Machine-learning estimates, not calculations

When NbRh3(100) deposited on Na2S5(011) is calculated with ML-r²SCAN+rVV10 (remark: this method failed a lab check: work of separation), the work of separation is 3.24 J/m². We ran ML-r²SCAN+rVV10 on FePd(101) deposited on Sr3P2O8(0001) (remark: this method failed a lab check: work of separation) and found that its work of separation is 0.71 J/m². We ran ML-r²SCAN+rVV10 on Pt(001) on Ta-ended TaN(0001) (tungsten carbide structure) (remark: this method has passed no lab check, and failed one on pairs that react) and found that its work of separation is 6.88 J/m². When Sn(101) deposited on Sr2NI(0001) is calculated with ML-r²SCAN+rVV10 (remark: this method failed a lab check: work of separation), the work of separation is 0.23 J/m². We ran ML-r²SCAN+rVV10 on Ce(111) on B-ended TaB2(0001) (aluminium diboride structure) (remark: this method has passed no lab check, and failed one on pairs that react) and found that its work of separation is 4.81 J/m². We ran ML-r²SCAN+rVV10 on CdP2(100) deposited on MgGeN2(010) and found that its work of separation is 1.4 J/m². When I41/a CaMoO4(101) on R-3m CuInO2(11-20) is calculated with ML-r²SCAN+rVV10, the work of separation is 1.01 J/m². We ran ML-r²SCAN+rVV10 on Tc(0001) deposited on IrF3(01-12) (remark: this method failed a lab check: work of separation) and found that its work of separation is 2.3 J/m².